Machine-learning estimates, not calculations

Compound, Space group, Case, Functional, Result
β-Ga2O3, -, Li_Ga-O_i pair, estimated HSE06, energy released by the reaction Li_Ga(+1) + O_i(+1) → Li_Ga–O_i(+2) 1.68 eV
CuAu-I ordered InGaAs2, P-4m2, "substitutional beryllium on the gallium sublattice next to niobium replacing an indium atom, an ordered alloy", ML-estimated HSE06, binding energy of the pair in charge state -1 0.04 eV
monoclinic HfO2, -, single In atom replacing Hf adjacent to one C atom in place of a host Hf atom, estimated HSE06, pair binding energy for a Fermi level at the host's own trapped hole's level 0.59 eV
m-ZrO2, -, yttrium at a zirconium site paired with a missing zirconium atom, ML-estimated HSE06, complex binding energy for total charge -3 0.07 eV
rock-salt MgO, -, one Be atom in place of a host Mg atom directly beside one Ni atom in place of a host Mg atom, ML-HSE06, binding energy (positive if they attract) (Be_Mg(0) + Ni_Mg(0) → Be_Mg–Ni_Mg(0)) 0.31 eV
"Hf0.5Zr0.5O2 in hafnia's polar orthorhombic form, with Hf and Zr in alternate (001) planes", -, silver atom occupying a zirconium site next to a Fe_Hf substitution, ML-estimated HSE06, stabilization energy of the pair in Ag_Zr(0) + Fe_Hf(+1) → Ag_Zr–Fe_Hf(+1) 0.46 eV
4H-SiC, P63mc, 1NN complex of the Si vacancy with the Fe_i defect, surrogate HSE06, binding energy for E_F pinned at mid-gap 3.58 eV
wurtzite GaN, -, V_Ga vacancy paired with a vacant Ga site, ML-HSE06, equilibrium binding energy at the conduction band's bottom -2.71 eV